About these data: all values are estimated by a machine-learned model of the named method and are neither calculated nor measured. Some random noise has been added.

Note on a complex of a substitutional Cu impurity at the Al site and a H interstitial defect (Cu_Al–H_i) in alpha-Al2O3 (R-3c, no. 167): Eb (neutral pair from neutral constituents, positive means attraction) with estimated HSE06 is about 5.2 eV.
Applied to the 1NN complex of an adsorbed O atom with the Re-on-W substitution in 1L WSe₂ (remark: all defects neutral), estimated HSE06 gives the pair binding energy as about 1.05 eV.
Here the Eb for neutral pair from neutral constituents (energy cost of separating the pair) for the Ga vacancy neighboring Nb in an interstitial position in CuAu-I ordered InGaAs₂ (#115, an ordered alloy) is given by estimated HSE06 as 3.9 eV.
Note that the estimated HSE06 pairing energy (positive means attraction) for neutral pair from neutral constituents for a Ca substitutional on Ga adjacent to a Si substitutional on Ga in CuAu-I ordered InGaAs2 (No. 115, ordered alloy phase) is 1.5 eV.
We consider C(i)–Fe(i) in BN (F-43m), for which the estimated HSE06 binding energy for neutral defects (positive means attraction) is 4.05 eV.
The entry for a pair made of an indium substitutional on aluminum and a silver substitutional on aluminum (In_Al–Ag_Al) in alpha-Al2O3 (R-3c, #167) records the estimated HSE06 E_bind (neutral pair from neutral constituents, positive means attraction) as 0.69 eV.
